Surrogate-model predictions

Task: estimate the ML-predicted HSE06 result for the Mn_Al-Ge_Al associate in alpha-aluminum oxide in #167.
Answer: E_bind (neutral defects, positive means attraction) 3.11 eV

Task: estimate the ML-HSE06 result for B on Si's site next to Fe on C's site in 4H-SiC in P63mc (remark: shallow levels aren't counted).
Answer: (1-/0) thermodynamic transition level above the valence band edge 1.96 eV

Q: What does estimated HSE06 give for the Lu_Hf-Cd_Hf associate in m-hafnia?
A: The E_bind ((Cd_Hf–Lu_Hf)[3-] from Cd_Hf[2-] + Lu_Hf[1-], positive means attraction) is -0.33 eV.

Q: What does ML-predicted HSE06 give for the Sc_Al-Re_Al associate in wurtzite aluminum nitride?
A: The E_bind (neutral defects, positive means attraction) is 0.27 eV.

Q: What does estimated HSE06 give for the Co_i-Zn_Ga associate in monoclinic gallium(III) oxide?
A: The E_bind ((Zn_Ga–Co_i)[0] from Zn_Ga[1-] + Co_i[1+], positive means attraction) is 0.68 eV.

Q: What does estimated HSE06 give for the Hf_Ga-C_N associate in hexagonal gallium(III) nitride?
A: The E_bind (EF at midgap, positive means attraction) is 0.5 eV.